Properties predicted by machine learning for known or invented materials (not calculations).

BaZnCa2Se4(111) in P2/m (from the bulk band edges) was studied in ML-r2SCAN+rVV10, where its valence band maximum below the vacuum level equals 4.7 eV.
YTiMgZn in P4mm was studied in ML-r2SCAN meta-GGA, where its plasma frequency ω_p equals 2.4 eV.
The Rh_Ag + Ag_Rh antisite pair in AgRh4Te8 in F-43m (charge: 0) was studied in ML-r2SCAN+rVV10, where its site-exchange energy for two neighboring atoms equals 0.9 eV.
KScSeS in R3m was studied in ML-r2SCAN meta-GGA, where its estimated band gap E_g equals 1.8 eV.
Fd-3m MgSc2S4(100) on P3221 SiO2(10-10), fit 3 was studied in ML-r2SCAN+rVV10 (remark: this method failed a lab check), where its work of separation per unit area equals 2.4 J/m2.
Within ML-r2SCAN meta-GGA, the Mn_Si + Si_Mn antisite pair in TaMnFeSi in F-43m (charge: 0) is found to have a site-exchange energy for two neighboring atoms of 2.6 eV.
Within ML-HSE06 + SOC, the interface of Ge with InAlP (25% In), coherently strained to (001)-oriented InP (remark: this method failed a lab check) is found to have a band offset CBM(In0.25Al0.75P) − CBM(Ge) of 0.2 eV.
Within ML-r2SCAN+rVV10, C14H20Te4 in P2_1/c is found to have an estimated band gap E_g of 1.9 eV.
Within ML-r2SCAN+D3, glassy Ge3Te3Se4 (remark: a learned potential made the glass) is found to have a formation energy of -0.1 eV atom⁻¹.
HgTiTeO6(2-1-12) in P312 was studied in ML-r2SCAN meta-GGA, where its valence band maximum below the vacuum level equals 7.5 eV.
AmTiNbO6 in P-31c was studied in ML-r2SCAN meta-GGA, where its effective mass of a hole (m*_h) equals 9 m_e.
amorphous As75Ta25 oxynitride with 37% N was studied in ML-r2SCAN meta-GGA (remark: a learned potential made the glass), where its formation energy equals -1.5 eV atom⁻¹.